RhGa on amorphous Al2O3 by ML-r2SCAN (remark: a learned potential made the glass) => work of separation W_sep without relaxation 0.86 J m-2
MnMg2Ce2Te2O12 (space group No. 3) by ML-r2SCAN+U => shear modulus 62 GPa
C16H14ZnN2O6 (space group No. 15) by ML-r2SCAN+rVV10 => estimated band gap Eg 3.09 eV
AlP (aluminum phosphide) (space group No. 216), Ti substituting for Al (Ti_Al) by ML-HSE06 (remark: further charges may be stable) => (0/−) thermodynamic transition level above the valence band edge 2.14 eV
Sc11Al10 (space group I4/mmm), Al and Sc on each other's sites, charge: 0 by ML-r2SCAN => defect formation energy E_form of a closely spaced antisite pair 0.81 eV
BiSbSe4 (space group No. 15), Se vacancy (V_Se) by ML-r2SCAN with HSE06 band edges (remark: further charges may be stable) => (0/−) thermodynamic transition level above the valence band edge 0.84 eV
Fe2TeO6 (iron tellurate) (space group No. 150) by ML-r2SCAN (remark: without LO-TO splitting) => top zone-centre optical mode 746 1/cm
CuLuO2 (space group No. 166), (01-15) slab, from the bulk band edges by ML-HSE06 => ionization energy 5.47 eV
InxAl1−xP (x = 0.3125)/ZnxCd1−xS (x = 0.5625) heterostructure, coherently strained to (001)-oriented GaP by ML-HSE06 + spin-orbit coupling (remark: this method failed a lab check) => electron barrier from In0.3125Al0.6875P into Zn0.5625Cd0.4375S -0.09 eV
Ca3AsN (100) on top of TiGe2 (111) by ML-r2SCAN+rVV10 (remark: this method failed a lab check) => interfacial work of separation 1.41 J m-2
ReAs2 (space group No. 58), (100) slab, from the bulk band edges by ML-r2SCAN => ionization energy 5.20 eV
Ba3Li2Se4 (space group C2/m) by ML-r2SCAN+rVV10 => shear modulus 22.4 GPa
P2N7H12Br (space group No. 2) by ML-r2SCAN+rVV10 => effective mass of electrons 0.51 m_0
TiO2 (100) (P4_2/mnm)/SrGeTeO6 (0001) interface by ML-r2SCAN+rVV10 with HSE06 band edges => hole barrier from TiO2 into SrGeTeO6 -1.87 eV
CrZr2Ge2C (space group No. 166), (0001) slab by ML-r2SCAN => energy of fluorine adsorption with the regularized-restored SCAN (r²SCAN) functional -2.00 eV
PtBrCl2 (space group Cmcm) by ML-HSE06 => estimated band gap Eg 0.05 eV